Machine-learning estimates, not calculations

{"formula": "cubic BP (110)/cubic PbSe (100)", "xc": "estimated r2SCAN+rVV10", "W_sep [J/m^2]": 0.52}
{"formula": "Sr (111)–Ti-terminated CaTiO3 (010) (orthorhombic perovskite structure) interface", "xc": "estimated r2SCAN+rVV10", "remark": "this method failed a lab check: a work of adhesion's change between two substrates", "W_sep [J/m^2]": 1.9}
{"formula": "orthorhombic TiSi (210)/delafossite PtCoO2 (0001)", "xc": "estimated r2SCAN+rVV10", "W_sep [J/m^2]": 5.68}
{"formula": "orthorhombic KO (110)/orthorhombic CsS (011)", "xc": "estimated r2SCAN+rVV10", "W_sep [J/m^2]": 0.34}
{"formula": "I4/mmm VNi3(001) on P63mc MgTe(11-20)", "xc": "estimated r2SCAN+rVV10", "remark": "this method failed a lab check: work of separation", "W_sep [J/m^2]": 1.53}
{"formula": "hexagonal NbAu2 (11-20)/hexagonal WC (10-10)", "xc": "estimated r2SCAN+rVV10", "W_sep [J/m^2]": 3.93}
{"formula": "I4/mcm Cr5B3(001) on Fm-3m HgF2(110)", "xc": "estimated r2SCAN+rVV10", "remark": "this method failed a lab check: work of separation", "W_sep [J/m^2]": 4.37}
{"formula": "cubic YbHg (111)/cubic PtSn2 (111)", "xc": "estimated r2SCAN+rVV10", "W_sep [J/m^2]": 1.75}
{"formula": "Im-3m Na(100) on F-43m AlSb(110)", "xc": "estimated r2SCAN+rVV10", "remark": "this method failed a lab check: work of separation", "W_sep [J/m^2]": 0.8}
{"formula": "Ccce AuSn4(010) on P42/m PdS(001)", "xc": "estimated r2SCAN+rVV10", "remark": "this method failed a lab check: work of separation", "W_sep [J/m^2]": 1.44}
{"formula": "tetragonal MoO2 (101)/L12 Ni3Si (111)", "xc": "estimated r2SCAN+rVV10", "W_sep [J/m^2]": 2.19}
{"formula": "hexagonal CaP (10-10)/cubic BaO (100)", "xc": "estimated r2SCAN+rVV10", "W_sep [J/m^2]": 0.82}